Throughout this document, values are a machine-learned model's estimates of what the named functional would produce, not calculations or measurements. Some random noise has been added.

We consider the Pt_Ge–Ta_Ge complex in zincblende Si0.5Ge0.5 (chemically ordered alloy), for which the ML-estimated DFT-HSE06 E_bind for neutral pair from neutral constituents (isolated defects minus complex) is 1.45 eV.
For the (Oᵢ–F_Si) defect complex in zinc-blende SiGe (an ordered alloy), we find the ML-estimated DFT-HSE06 pair binding energy (> 0 is attractive) for neutral pair from neutral constituents to be 1.70 eV.
Q: What is the ML-estimated DFT-HSE06 binding energy of the complex (neutral pair from neutral constituents, energy cost of separating the pair) for the (Ba_Ge–H_i) defect complex in Ge? A: 1.8 eV.
With the ML-estimated DFT-HSE06 functional, the Eb for neutral defects (> 0 is attractive) for Ti on Ge's site next to interstitial H in diamond-cubic Ge (Fd-3m) works out to 1.3 eV.
The ML-estimated DFT-HSE06 prediction for the binding energy E_b (isolated defects minus complex) for neutral pair from neutral constituents of the Vac(Ge)-Mn(Ge) complex in zinc-blende SiGe (compositionally ordered alloy) is 0.3 eV.
As for a vacancy of Ge next to Se on Ge's site in zinc-blende SiGe (F-43m, an ordered alloy), the pair binding energy for neutral pair from neutral constituents (positive = bound) with ML-estimated DFT-HSE06 comes out at about 2.9 eV.
For Cr at an interstitial site neighboring W at a substitutional site in diamond-cubic Ge (Fd-3m), we find the ML-estimated DFT-HSE06 binding energy (positive if they attract) (between neutral defects) to be 2.4 eV.
If ML-estimated DFT-HSE06 is used for Cr_i–Au_i in Ge, the resulting complex binding energy for neutral pair from neutral constituents (energy cost of separating the pair) is 0.80 eV.
[ML-estimated DFT-HSE06] The binding energy of the complex (isolated defects minus complex) for neutral defects for the (N_Ge–Ru_Ge) defect complex in germanium is 1.40 eV.
Going by ML-estimated DFT-HSE06, the E_bind (neutral defects, positive if bound) for a pair made of substitutional zirconium and a vanadium interstitial in Ge should be 2.1 eV.
With the ML-estimated DFT-HSE06 functional, the association energy for neutral defects (energy released on pairing) for B on Si's site next to La on Si's site in diamond cubic Si (Fd-3m) works out to 0.8 eV.
